Surrogate-model predictions

{"formula": "K₂SO₄(100) [Pnma] on a LaGaO₃(110) [Pnma] substrate", "xc": "ML-estimated r²SCAN+rVV10", "work of separation [J/m²]": 1.12}
{"formula": "P4/nmm LaCuOSe(100) on Fd-3m MgRh2O4(110)", "xc": "ML-estimated r²SCAN+rVV10", "work of separation [J/m²]": 2.27}
{"formula": "HgIn(011̄2) [R3̄m] on an AgInS₂(101) [I4̄2d] substrate", "xc": "ML-estimated r²SCAN+rVV10", "remark": "this method failed a lab check: work of separation", "work of separation [J/m²]": 0.83}
{"formula": "RbCl(100) [Fm3̄m] on a SrTe(100) [Fm3̄m] substrate", "xc": "ML-estimated r²SCAN+rVV10", "work of separation [J/m²]": 0.53}
{"formula": "Pt₃Te₄(0001) [R3̄m] on a TiAl(101) [P4/mmm] substrate", "xc": "ML-estimated r²SCAN+rVV10", "work of separation [J/m²]": 1.5}
{"formula": "GeAsSe(001) [Pnna] on a CuI(112̄0) [P6₃mc] substrate", "xc": "ML-estimated r²SCAN+rVV10", "work of separation [J/m²]": 0.19}
{"formula": "P63/mmc Ho(10-10) on I4/m Ti4O5(100)", "xc": "ML-estimated r²SCAN+rVV10", "work of separation [J/m²]": 2.9}
{"formula": "VB₂(101̄2) [P6/mmm] on a Mo₂N(001) [I4₁/amd] substrate", "xc": "ML-estimated r²SCAN+rVV10", "work of separation [J/m²]": 4.86}
{"formula": "P63mc MoN(10-10) on Pbam PbZrO3(001)", "xc": "ML-estimated r²SCAN+rVV10", "remark": "this method failed a lab check: work of separation", "work of separation [J/m²]": 1.99}
{"formula": "KHoS₂(101̄4) [R3̄m] on a CaSe(100) [Fm3̄m] substrate", "xc": "ML-estimated r²SCAN+rVV10", "work of separation [J/m²]": 1.05}
{"formula": "TaSb₂(101̄) [C2/m] on a Ca₂SnO₄(010) [Pbam] substrate", "xc": "ML-estimated r²SCAN+rVV10", "remark": "this method failed a lab check: work of separation", "work of separation [J/m²]": 0.86}
{"formula": "Hf(0001) [P6₃/mmc] on a Bi₂Te₃(0001) [R3̄m] substrate", "xc": "ML-estimated r²SCAN+rVV10", "remark": "this method failed a lab check: work of separation", "work of separation [J/m²]": 2.22}
{"formula": "CuZn(110) deposited on YTaO₄(010)", "xc": "ML-estimated r²SCAN+rVV10", "remark": "this method failed a lab check: a work of adhesion's change between two substrates", "work of separation [J/m²]": 0.53}
{"formula": "Fd-3m LaRh2(111) on P63/mmc Cd(0001)", "xc": "ML-estimated r²SCAN+rVV10", "work of separation [J/m²]": 2.25}
{"formula": "WO₃(001) [P4/nmm] on a MgGeN₂(010) [Pna2₁] substrate", "xc": "ML-estimated r²SCAN+rVV10", "work of separation [J/m²]": 0.94}
{"formula": "Sn(100) [I4₁/amd] on a ScAl₃(111) [Pm3̄m] substrate", "xc": "ML-estimated r²SCAN+rVV10", "work of separation [J/m²]": 1.65}
{"formula": "Pnma LaGaO3(110) on Fd-3m CoAl2O4(111)", "xc": "ML-estimated r²SCAN+rVV10", "work of separation [J/m²]": 2.59}
{"formula": "P3121 AlPO4(0001) on Cmcm Ca3VN3(010)", "xc": "ML-estimated r²SCAN+rVV10", "work of separation [J/m²]": 2.45}
{"formula": "MnIr(110) [P4/mmm] on an YSF(0001) [P6₃/mmc] substrate", "xc": "ML-estimated r²SCAN+rVV10", "remark": "this method failed a lab check: work of separation", "work of separation [J/m²]": 1.13}
{"formula": "W(110) [Im3̄m] on a LiZn(100) [Fd3̄m] substrate", "xc": "ML-estimated r²SCAN+rVV10", "work of separation [J/m²]": 2.86}
{"formula": "MoP(0001) [P6̄m2] on a ZnAl₂Te₄(100) [I4̄] substrate", "xc": "ML-estimated r²SCAN+rVV10", "remark": "this method failed a lab check: work of separation", "work of separation [J/m²]": 2.06}
{"formula": "IrGe(011) [Pnma] on a TiAl(001) [P4/mmm] substrate", "xc": "ML-estimated r²SCAN+rVV10", "work of separation [J/m²]": 4.23}
{"formula": "BaHI(001) [P4/nmm] on a SiO₂(101̄1) [P3₂21] substrate", "xc": "ML-estimated r²SCAN+rVV10", "work of separation [J/m²]": 0.54}
{"formula": "ZrTe(101̄1) [P6̄m2] on a CdZnTe₂(112) [P4̄m2] [zincblende (110)] substrate", "xc": "ML-estimated r²SCAN+rVV10", "remark": "this method failed a lab check: work of separation", "work of separation [J/m²]": 1.32}
{"formula": "Cu₃Al(001) [Pmmn] on a Nb₃Ge(100) [Pm3̄n] substrate", "xc": "ML-estimated r²SCAN+rVV10", "work of separation [J/m²]": 3.19}
{"formula": "AgGaS₂(101) [I4̄2d] on a BaMgF₄(010) [Cmc2₁] substrate", "xc": "ML-estimated r²SCAN+rVV10", "work of separation [J/m²]": 0.32}
{"formula": "PdGe(101) [Pnma] on a VH₂(111) [Fm3̄m] substrate", "xc": "ML-estimated r²SCAN+rVV10", "work of separation [J/m²]": 1.72}
{"formula": "BaTiO₃(110) [P4mm] on a Mg₂GeO₄(110) [Fd3̄m] substrate", "xc": "ML-estimated r²SCAN+rVV10", "work of separation [J/m²]": 2.9}
{"formula": "LuS(100) [Fm3̄m] on a ZnGeN₂(100) [Pna2₁] substrate", "xc": "ML-estimated r²SCAN+rVV10", "remark": "this method failed a lab check: work of separation", "work of separation [J/m²]": 2.36}
{"formula": "Zr(101̄0) [P6₃/mmc] on a RbCl(100) [Fm3̄m] substrate", "xc": "ML-estimated r²SCAN+rVV10", "remark": "this method failed a lab check: work of separation", "work of separation [J/m²]": 0.58}
{"formula": "Im-3m W(110) on Pm-3m AuZn(110)", "xc": "ML-estimated r²SCAN+rVV10", "work of separation [J/m²]": 3.88}
{"formula": "Cu(110) [Fm3̄m] on a CdZnTe₂(112) [P4̄m2] [zincblende (110)] substrate", "xc": "ML-estimated r²SCAN+rVV10", "remark": "this method failed a lab check: work of separation", "work of separation [J/m²]": 1.54}